A fitted model's guesses for real and hypothetical materials

compound, space group, case, theory, remark, result
YIr2 on ZnS(110), -, -, ML-r2SCAN, -, interface energy 0.0 J/m²
Sr₄Y₇BiO₁₆, "P1, no. 1", -, ML-HSE06, without LO-TO splitting, highest zone-center phonon 596 cm⁻¹
YOsH5, P-1, -, ML-r2SCAN, -, formation energy -0.5 eV per atom
palladium tetrafluoride (100)/aluminum phosphide (110) interface, -, -, ML-r2SCAN+rVV10 with HSE06 band edges, -, valence offset (film less substrate) -1.2 eV
nickel monoaluminide (110) deposited on lithium gallate (100), -, -, ML-r2SCAN+rVV10, this method failed a lab check, work of separation 1.8 J/m²
ZnBeSe₂, "I4̄2d, no. 122", "Li(Be), at the chemical potential limit most favorable to the defect", ML-r2SCAN with HSE06 band edges, further charges may be stable, formation energy with Fermi level in mid gap -0.3 eV
lead selenide (110)/barium hydride chloride (001) interface, -, -, ML-r2SCAN+rVV10 with HSE06 band edges, -, valence offset (film less substrate) 1.8 eV
TiOs/gallium antimonide (110) Schottky contact, -, -, ML-r2SCAN, -, interface energy 1.1 J/m²
K₂HfSe₂S, "C2/m, no. 12", -, ML-r2SCAN, -, electron effective mass 1.0 electron masses
C₁₄H₁₇N₃O₄, "P1̄, no. 2", -, ML-r2SCAN+rVV10, -, hole mass 10 m_e
YMn₂P₂ (110), "I4/mmm, no. 139", -, ML-RPBE, -, adsorption energy of H by RPBE -0.2 eV
K₃Na₂PuO₆ (130), "C2/m, no. 12", from the bulk band edges, ML-r2SCAN, -, ionization energy 4.2 eV
Hf₂Zr₃Fe₂, "C2/m, no. 12", -, ML-r2SCAN, -, plasma frequency 2.6 eV
Zn3Ni2GeB4O13, C2/c, -, ML-PBE0, -, static dielectric constant 9
monolayer PtSe2 on AuAl2(111), -, -, ML-r2SCAN+rVV10, -, unrelaxed work of separation 0.9 J/m²
CaSnWO6, C2, -, ML-r2SCAN, -, shear modulus 49 GPa